Surrogate-model predictions

Within estimated HSE06, a vacancy left by a missing Si atom as a nearest neighbour of a single Ga atom replacing Si in β-Si3N4 is found to have a pair binding energy at total charge -2 of -0.22 eV. C on the O site paired with a Cu_i interstitial in α-quartz GeO2 was studied in ML-estimated HSE06, where its binding energy when E_F lies at the conduction band's bottom equals 1.15 eV.